Surrogate-model predictions for materials that may not exist (not calculations).

With ML-r2SCAN+rVV10, we obtain for a Mo₃S₃O₃(101̄0) slab in No. 148 an E_surf of 1.62 J m-2.

With ML-DFT-r2SCAN, we obtain for DyHf₆Mn₁₆Al₃In in No. 12 a ρ(300 K) of 143 micro-ohm cm.

Calculations on amorphous PbO-HfO₂-BaO-SiO₂ (34 mol% HfO₂, 14 mol% BaO and 8 mol% SiO₂, balance PbO) with ML-r2SCAN+rVV10 (remark: a learned potential made the glass) yield an elastic modulus of 51.2 GPa.

Calculations on the (131) surface of Sc6Bi5Te in C2/m with ML-r2SCAN+rVV10 yield a workfunction of 3.91 eV.

Calculations on CuCdScSe₃ (copper cadmium scandium selenide) in No. 8 with ML-DFT-HSE06 yield an estimated VBM–CBM gap of 1.65 eV.

Calculations on the (131) surface of Mn2VC3 in C2/m with ML-DFT-r2SCAN yield a meta-GGA (r2SCAN) adsorption energy for *O of 0.23 eV.

With ML-r2SCAN+D3, we obtain for amorphous Se17S83 (remark: a learned potential made the glass) a ΔE_form of 0.02 eV atom⁻¹.

With an ML model of the study of a defect (r2SCAN, against HSE06's band edges, with one trapped carrier's self-interaction removed), we obtain for Sr incorporated on the Y sublattice in YOF in No. 129 (remark: further charges may be stable) a defect formation energy (DFE) with EF at the center of the band gap, under defect-favoring growth conditions of -0.11 eV.

Calculations on monoclinic Y₂SiO₅(111̄)/hexagonal MoSe₂(0001) with ML-r2SCAN+rVV10 with HSE06 band edges yield a VBO (Y₂SiO₅ − MoSe₂) of -1.72 eV.

Calculations on Al3InAg2Te6Se in Cmc21 (temperature: 300) with ML-r2SCAN+rVV10 yield a mean κ_lat at 300 K with no phonon–isotope scattering (r2SCAN phonon BTE) of 1.26 W/(m K).

With ML-r2SCAN+rVV10, we obtain for ZrW2O7 in Pc an estimated VBM–CBM gap of 0.00 eV.

With ML-DFT-r2SCAN, we obtain for Sc2Pt on N-terminated diamond(111) an interfacial energy of 3.33 J m-2.

Calculations on the junction between KNbO₃ and SrZrₓHf₁₋ₓO₃ (x = 0.75) grown on AgNbO₃(001) with an ML model of a dielectric-dependent hybrid+SOC (remark: this method failed a lab check) yield a VBO (KNbO₃ − SrZr₀.₇₅Hf₀.₂₅O₃) of 0.35 eV.

With ML-HSE06+SOC, we obtain for the junction between InₓAl₁₋ₓAs (x = 0.9375) and In₀.₇₅Ga₀.₂₅As₀.₆₈₇₅P₀.₃₁₂₅ grown on Al₀.₈₁₂₅Ga₀.₁₈₇₅Sb(001) (remark: this method failed a lab check) a CBO (In₀.₇₅Ga₀.₂₅As₀.₆₈₇₅P₀.₃₁₂₅ − In₀.₉₃₇₅Al₀.₀₆₂₅As) of 0.07 eV.

Calculations on amorphous Sb42Ge14Te44 with ML-r2SCAN+rVV10 (remark: a learned potential made the glass) yield a per-atom formation energy of 0.06 eV atom⁻¹.

With ML-DFT-r2SCAN, we obtain for Ag₂SiS₃ in No. 36 a static dielectric constant ε0 of 9.2.

With ML-DFT-r2SCAN, we obtain for Al₆Ga₂CuSi₄Pd₃Rh₁₆ in No. 99 an estimated VBM–CBM gap of 0.00 eV.

With ML-DFT-r2SCAN, we obtain for the (0001) surface plane of K₂CuAcCl₆ (potassium copper actinium chloride) in No. 157 an E_vac − E_VBM of 4.72 eV.

With ML-DFT-r2SCAN, we obtain for the neutral Zn vacancy in Zn₄P₆N₁₂S in No. 217 (in the zinc-rich limit) a ΔEf of 5.92 eV.

With ML-r2SCAN+rVV10, we obtain for AgHf₂N₃ (silver hafnium nitride) in No. 62 a formation energy of -1.32 eV atom⁻¹.

Calculations on ZnTe(001) with a LaZn₅ overlayer with ML-r2SCAN with HSE06 band edges (remark: this method failed a lab check) yield an Ec − EF at the interface of 0.79 eV.

With ML-r2SCAN+rVV10 with HSE06 band edges, we obtain for a tetragonal FeNi(100) contact to cubic CdS(100) (remark: this method failed a lab check) an Ec − EF at the interface of 0.69 eV.

Calculations on amorphous Co52La43Hf5 oxide with ML-DFT-r2SCAN (remark: a learned potential made the glass) yield a static k value of 19.8.

Calculations on the (10-11) surface of TbB2 in P6/mmm with ML-RPBE yield a RPBE ΔE_ads(*C) of 1.81 eV.

With ML-DFT-r2SCAN, we obtain for the (1 0 0) surface plane of SrV₂F₁₂ (strontium vanadium fluoride) in No. 4 an E_vac − E_VBM of 10.19 eV.

With ML-DFT-r2SCAN, we obtain for Ti₂CoFeAs₂ (titanium cobalt iron arsenide) in No. 6 an electron effective mass m* of 3.7 m_e.

Calculations on the (112̄0) surface plane of Mn₃NiGe₂ (manganese nickel germanide) in No. 187 with ML-DFT-r2SCAN yield an E_surf of 1.29 J m-2.

Calculations on the Ti interstitial in Y₆MoO₁₂ (yttrium molybdenum oxide) in No. 148 with ML-r2SCAN with HSE06 band edges (remark: further charges may be stable) yield a (0/+) thermodynamic transition level above the valence band edge of 3.21 eV.

Calculations on the junction between β-Al₁.₅In₀.₂₅Ga₀.₂₅O₃ and β-AlGaO₃ grown on β-Al₀.₂₅Ga₁.₇₅O₃(010) with an ML model of a dielectric-dependent hybrid+SOC (remark: this method failed a lab check) yield a VBO (β-Al₁.₅In₀.₂₅Ga₀.₂₅O₃ − β-AlGaO₃) of -0.19 eV.

With ML-r2SCAN+rVV10, we obtain for a C₁₇H₁₆N₂O₄S(1 1̄ 1) slab in No. 2 an E_surf of 0.13 J m-2.

With ML-r2SCAN+rVV10 with HSE06 band edges, we obtain for orthorhombic V₂MoO₈(010)/tetragonal InGaAs₂(100) [zincblende (110)] a VBO (V₂MoO₈ − InGaAs₂) of -1.72 eV.

With ML-DFT-r2SCAN, we obtain for the (101̄3) surface plane of NbRe₂C₂ (niobium rhenium carbide) in No. 194 an E_surf of 3.30 J m-2.